ZrTaIr2SbTe (P21/m) by ML-DFT-r2SCAN → predicted VBM–CBM gap 0.00 eV
Os3Ta on amorphous Al2O3 with 2 O/nm² between them by ML-DFT-r2SCAN (remark: a learned potential made the glass; this method failed a lab check) → metal gate effective work function 4.54 eV
Cs2Se (Fdd2, No. 43) by ML-r2SCAN+rVV10 → electron band mass 0.33 m0
AlSb1−xPx (x = 0.25)/AlP1−xSbx (x = 0.5625) on InAs0.6875P0.3125(110) by ML-HSE06 + spin-orbit coupling (remark: this method failed a lab check) → conduction band offset ΔEc (positive if lower in AlSb0.75P0.25) -0.17 eV
La2PbO5(210) (Pnma, No. 62) by ML-RPBE → RPBE adsorption energy of H -1.03 eV
La2ZnTi2O8 (P-4m2) by ML-DFT-r2SCAN → modulus of elasticity in shear 58 GPa
MgCd3Te4 (P-43m, No. 215), Li(Mg) by ML-r2SCAN+rVV10 with HSE06 band edges (remark: further charges may be stable) → acceptor ionization energy (0/-) 0.12 eV
amorphous Nb–Ge–S (33 at.% Nb, 23 at.% Ge and 44 at.% S) by ML-r2SCAN+rVV10 (remark: a learned potential made the glass) → E_form -0.56 eV/atom
monolayer MoSi2N4 on As(01-12) by ML-r2SCAN+rVV10 → work of adhesion W_adh for rigid separation 0.32 J m⁻²
Ag3Sc2IrO6 (C2/m) by ML-DFT-HSE06 → predicted VBM–CBM gap 2.40 eV
KNiAl2(PO4)3·2H2O (C2/c, No. 15) by ML-r2SCAN+U → valence-band hole effective mass 8.9 m0
SrBiBSe4 (Cm, No. 8) by ML-r2SCAN+rVV10 → modulus of elasticity in shear 13.8 GPa
film of rock-salt GdSb(100) on olivine-type BeAl2O4(100) by ML-r2SCAN+rVV10 (remark: this method failed a lab check) → work of separation 1.39 J m⁻²
In4Se3 (Pnnm, No. 58), V(Se)^{0}, Se-rich limit by ML-r2SCAN+rVV10 → formation enthalpy 2.28 eV
Sr2CuAgSn2 (P3m1, No. 156) by ML-DFT-r2SCAN → predicted VBM–CBM gap 0.00 eV
CaAs10Pd16 (P-4m2) by ML-DFT-r2SCAN → intrinsic resistivity at 300 K 76 micro-ohm cm